- CsK₃Mg₄F₁₂ (Cmcm): ML-r2SCAN+rVV10 energy offset between the first and second valence bands 0.001 eV
- Bi₃GaS₆ (R3m): ML-r2SCAN and r2SCAN+rVV10 ionic contribution to the dielectric constant 41.1